Crystal; Space group; Case; Theory; Ionization potential [eV]
InSbS3(11-20) surface; R3m; from the bulk band edges; ML-r2SCAN+rVV10; 5.7